{"compound": "Ce(001)/SnO2-terminated cubic perovskite-type BaSnO3(001) interface", "method": "ML-r2SCAN+rVV10 with HSE06 band edges", "electron barrier [eV]": -0.74}
{"compound": "TiNi3 on ZnS(001)", "method": "ML-DFT (r2SCAN)", "interface energy [J/m²]": 1.03}
{"compound": "fcc aluminum", "system": "dilute Bi impurity", "method": "ML-DFT (r2SCAN)", "heat of solution from its element [eV]": 1.92}
{"compound": "Mg2CdSi2GeSb2As4", "space_group": "P-1", "method": "ML-DFT (r2SCAN)", "electron effective mass [m_e]": 0.270}